1. monoclinic C12H11ClO [Cc], phosphorus on the carbon site: ML-HSE06 hybrid DFT (remark: further charges may be stable) donor level (0/+) above Ev 1.33 eV
2. TlLaSe2 [R-3m], Tl migration by the interstitial mechanism, charge: 2, path: the easiest: ML-r²SCAN+rVV10 on a learned potential's paths migration energy 0.40 eV
3. monoclinic Mg3O9ReTiZr [P2_1/c], at 300 kelvin: ML-r2SCAN meta-GGA isotope-pure lattice thermal conductivity (LTC) 4.6 W/m-K
4. α-CeS2: ML-HSE06 hybrid DFT enthalpy of formation -2.02 eV/atom
5. Li2Ni5MnO8 [Immm]: ML-r²SCAN+U effective hole mass 1.72 m₀
6. VB(111) with a CoAl(110) overlayer: ML-r²SCAN+rVV10 (remark: this method failed a lab check) work of interfacial separation per unit area 4.37 J m⁻²
7. cubic RuV [Pm-3m], Ru–V antisite pair, charge: 0: ML-r2SCAN meta-GGA energy cost of swapping two nearby atoms 0.74 eV
8. NbFeSb [F-43m], Sn on Sb's site: ML-r²SCAN with HSE06 band edges (remark: further charges may be stable) acceptor level (-/0) above Ev 0.00 eV
9. rhombohedral LaRh3Y2 [R-3m], (20-25)-oriented surface: ML-r²SCAN+rVV10 surface energy per unit area 1.52 J m⁻²
10. amorphous Al0.41Hf0.4Ti0.19O1.795: ML-r²SCAN+rVV10 (remark: a learned potential made the glass) volumetric mass density 6.25 g/cm^3
11. Ho3AsSeS [Fmm2]: ML-r²SCAN+rVV10 enthalpy of formation -2.07 eV/atom
12. triclinic Cu2C4N2H4SCl2 [P-1]: ML-r²SCAN+rVV10 effective hole mass 5.9 m₀